Estimates, from a fitted model

# ML-estimated elastic stiffness constant C12 [gigapascals]; ML-estimated volume per atom [Å³]; ML-estimated T_m [kelvin]
CaMg: 20.5 32.0 990
Li2AgBiCl6: 23.3 23.6 645
Cd3Se2S: 46.9 27.0 1500
TaVMo: 175 15.86 2438
TaSb: 116 20.5 2035
scandium orthoarsenate: 72 11.30 1714
Zn1.13Pt0.87: 119 14.91 1356
CoTi₃Al₂C: 86 13.56 1821
LiMg₄Ge₂BC: 32.8 16.02 1309
Mg₀.₉₉Pb₀.₀₁: 24.2 23.4 866
Li₂SnN₂: 62 10.01 1422
MnSiNi₂: 158 11.65 1470
P₃Os₀.₄Ru₀.₆: 99 15.15 1709
ORb₃: 7.0 49.5 641
Cs₄Y₃Pt₂Br₁₇: 8.9 35.6 871
Al₁.₃Pd₂.₇: 135 14.25 1674
Rb3Sr3NiAg2F13: 34.6 16.68 1104
CuPd₂: 155 13.85 1484
Hf₀.₉₄Cr₀.₀₆F₃.₁: 26.1 16.05 1345
Pr₅Ga₄: 36.0 26.9 1249
CeFe₄Ge: 70 15.19 1522
Cs₃ScBr₆ [Fm3̄m, No. 225]: 8.3 40.2 1002
PCu: 66 15.09 976
Ti0.96Ta0.04C0.91: 114 10.66 3254